Machine-learning estimates, not calculations

Compound, Theory, Remark, Work of separation [J/m²]
I4/mcm CoSn2(100) on R-3m CsICl2(01-12), estimated r²SCAN+rVV10, this method failed a lab check: work of separation, 0.32
cubic LuS(100) deposited on tetragonal Mo₃B₂(100), estimated r²SCAN+rVV10, -, 2.38
fcc Ag(100) deposited on cubic Cs₂PtCl₆(100), estimated r²SCAN+rVV10, this method failed a lab check: work of separation, 0.26
P63/mmc Lu(0001) on Fm-3m BaTe(100), estimated r²SCAN+rVV10, this method failed a lab check: work of separation, 1.03
WC-type ZrTe(101̄0) deposited on monoclinic Ni₃Sn₄(100), estimated r²SCAN+rVV10, -, 1.37
film of V(110) on N-ended Ta₂N(1̄21̄1) (ε-Fe2N type), estimated r²SCAN+rVV10, "this method has passed no lab check, and failed one on pairs that react", 4.73
P212121 Ag2SiO3(001) on F-43m AlP(110), estimated r²SCAN+rVV10, -, 1.39
C2/m TaSb2(20-1) on I-42m Cu2CdGeTe4(110), estimated r²SCAN+rVV10, this method failed a lab check: work of separation, 0.81
cubic TiW(100) [bcc (100)] deposited on trirutile ZnSb₂O₆(100), estimated r²SCAN+rVV10, this method failed a lab check: work of separation, 4.43
tetragonal Ti₂N(111) deposited on tetragonal Nb₃Si₂(110), estimated r²SCAN+rVV10, -, 4.05
R-3c Ni3C(10-14) on P63/mmc Ti2GaN(0001), estimated r²SCAN+rVV10, -, 5.39
tetragonal CuAu(001) deposited on cubic LaMg(110), estimated r²SCAN+rVV10, -, 2.64